Properties predicted by machine learning for real and hypothetical materials (not simulated directly).

| formula | method | result |
|---|---|---|
| P-AuBr(001) on a cubic InP(100) substrate, coincidence cell 2 | ML-r²SCAN+rVV10 with HSE06 band edges | valence band discontinuity ΔEv (positive if higher in AuBr) -0.88 eV |
| rhombohedral Bi2Se3(0001) on a tetragonal Si3Ge(110) [diamond structure (100)] substrate | ML-r²SCAN+rVV10 with HSE06 band edges | valence band discontinuity ΔEv (positive if higher in Bi2Se3) -0.41 eV |
| monoclinic BiO2(100) on a rhombohedral AgScO2(0001) substrate | ML-r²SCAN+rVV10 with HSE06 band edges | valence band discontinuity ΔEv (positive if higher in BiO2) -1.07 eV |
| Fd-3m Si(110) on I-42m Ag2BaGeS4(110) | ML-r²SCAN+rVV10 with HSE06 band edges | valence band discontinuity ΔEv (positive if higher in Si) 0.30 eV |